Approximate values from a learned model for materials that may not exist:

| compound | space group | case | theory | remark | transition level above valence band (+1/0) [eV] |
|---|---|---|---|---|---|
| Cd2Mg2TeSe3 | No. 5 | Al dopant on a Mg site (Al_Mg) | ML-hybrid DFT (HSE06) | further charges may be stable | 2.36 |
| Pm2Ge2MoN6 | No. 19 | N vacancy defect (v_N) | ML-hybrid DFT (HSE06) | further charges may be stable; 4f levels left out | 1.21 |
| Rb2Ba3Sr8Te12 | R-3m | F on Te's site | ML-hybrid DFT (HSE06) | further charges may be stable | 2.33 |
| CdCu2GeTe2S2 | No. 5 | Y dopant on a Cd site (Y_Cd) | ML-DD-RSH-CAM | further charges may be stable | 1.25 |
| Na2RbCsS2 | No. 99 | S antisite on the Rb site (S_Rb) | ML-r2SCAN with HSE06 band edges | further charges may be stable | 0.95 |
| ordered W0.5Mo0.5S2 | No. 164 | Re dopant on a Mo site (Re_Mo) | ML-r2SCAN+rVV10 with HSE06 band edges | further charges may be stable | 0.96 |
| ScEr3Tb4Se4O8 | No. 7 | Se vacancy defect (v_Se) | ML-DD-RSH-CAM | further charges may be stable; 4f levels left out | 2.98 |
| Cu2SrBaS3 | No. 4 | interstitial Sr (Sr_i) | ML-hybrid DFT (HSE06) | further charges may be stable | 2.08 |
| RbGeS2 | No. 4 | interstitial S (S_i) | ML-hybrid DFT (HSE06) | further charges may be stable | 0.47 |
| YGdLa6O12 | No. 5 | Fe dopant on an Y site (Fe_Y) | ML-r2SCAN with HSE06 band edges | further charges may be stable | 1.29 |
| Sc2O3 | Ia-3 | Eu on Sc's site | ML-hybrid DFT (HSE06) | further charges may be stable | 0.79 |
| Y4Si2O7S3 | I41/amd | Zr on Y's site | ML-hybrid DFT (HSE06) | further charges may be stable | 2.66 |
| ReSr2O3F2 | No. 129 | F antisite on the O site (F_O) | ML-DD-RSH-CAM | further charges may be stable | 2.52 |
| BeSiN2 | Pna21 | Si on N's site | ML-DD-RSH-CAM | further charges may be stable | 3.23 |
| CdSnAsP | I212121 | Ho on Cd's site | ML-r2SCAN+rVV10 with HSE06 band edges | further charges may be stable; 4f levels left out | 0.72 |
| ordered Hg0.5Cd0.5O | No. 166 | La dopant on a Hg site (La_Hg) | ML-hybrid DFT (HSE06) | further charges may be stable | 1.67 |
| Bi2Ca6AsP | No. 14 | Gd dopant on a Bi site (Gd_Bi) | ML-hybrid DFT (HSE06) | further charges may be stable; 4f levels left out | 0.80 |
| Ta2Sr2O7 | No. 12 | interstitial Sr (Sr_i) | ML-r2SCAN with HSE06 band edges | further charges may be stable | 5.06 |
| ordered In0.5Ga0.5N | No. 26 | H interstitial (H_i) | ML-r2SCAN with HSE06 band edges | further charges may be stable | 1.56 |
| Te | P3121 | Br on Te's site | ML-r2SCAN+rVV10 with HSE06 band edges | further charges may be stable | 0.48 |
| TiGd4La7KO19 | No. 6 | La antisite on the Gd site (La_Gd) | ML-r2SCAN with HSE06 band edges | further charges may be stable | 0.74 |
| Ca3P6O6N8 | No. 147 | N antisite on the O site (N_O) | ML-hybrid DFT (HSE06) | further charges may be stable | 0.26 |
| NbYO4 | No. 14 | O vacancy defect (v_O) | ML-r2SCAN with HSE06 band edges | further charges may be stable | 4.03 |
| AgLaBaTe3 | No. 63 | Sc dopant on a La site (Sc_La) | ML-r2SCAN+rVV10 with HSE06 band edges | further charges may be stable | 0.01 |
| MoSrSeO6 | No. 18 | Mo antisite on the Se site (Mo_Se) | ML-hybrid DFT (HSE06) | further charges may be stable | 2.98 |
| AlScPbS4 | No. 4 | Sc antisite on the Pb site (Sc_Pb) | ML-hybrid DFT (HSE06) | further charges may be stable | 2.38 |
| ordered AlAs0.5P0.5 | No. 115 | S dopant on a P site (S_P) | ML-DD-RSH-CAM | further charges may be stable | 2.01 |
| GaTlCs6Sb4 | No. 8 | interstitial Ga (Ga_i) | ML-hybrid DFT (HSE06) | further charges may be stable | 0.95 |
| SrMo2O7 | P-1 | interstitial Sr | ML-r2SCAN with HSE06 band edges | further charges may be stable | 3.78 |
| BiLiTe2O8 | No. 15 | Sn dopant on a Bi site (Sn_Bi) | ML-r2SCAN with HSE06 band edges | further charges may be stable | 1.94 |
| SrCaSe2 | P4/nmm | La on Ca's site | ML-hybrid DFT (HSE06) | further charges may be stable | 2.97 |
| ScAgO2 | No. 166 | Zr dopant on a Sc site (Zr_Sc) | ML-r2SCAN with HSE06 band edges | further charges may be stable | 3.13 |